Learned estimates of DFT results for real and hypothetical materials.

| crystal | symmetry | theory | estimated band gap with spin-orbit coupling [eV] |
|---|---|---|---|
| Na2 O4 Sr1 | I41/a, No. 88 | ML-PBEsol | 2.13 |
| As1 B1 Fe3 O3 | P63/mmc, No. 194 | ML-HSE06 | 1.67 |
| Cu1 S2 Zn1 | P21/m, No. 11 | ML-HSE06 | 0.13 |
| Gd6 O12 W1 | P3m1, No. 156 | ML-r²SCAN | 3.15 |
| MnPt5As | P4/mmm | ML-r²SCAN | 0.00 |
| In1 K1 Mo2 O8 | P-3m1, No. 164 | ML-r²SCAN | 4.57 |
| Ir2 Mn3 Ta16 Zn12 | P-42c, No. 112 | ML-r²SCAN | 0.00 |
| Mn1 Ni1 O6 U1 | P21/c, No. 14 | ML-HSE06 | 2.82 |
| Au3 Ca2 In1 | Pmm2, No. 25 | ML-r²SCAN | 0.00 |
| InRh3Te2S3 | Pca21 | ML-r2SCAN+rVV10 | 0.18 |
| Ru3 S5 Se1 | P21, No. 4 | ML-HSE06 | 1.44 |
| Ag1 Ti1 Zn1 | P4/nmm, No. 129 | ML-r²SCAN | 0.00 |
| PaNbH2S4 | P21/c | ML-HSE06 | 1.64 |
| Np1 Sb3 Sr2 Zn4 | P-4m2, No. 115 | ML-r²SCAN | 0.00 |
| Cs2SrBe2F8 | R-3m | ML-HSE06 | 9.06 |
| Bi2ScYO6 | Cc | ML-r²SCAN | 2.76 |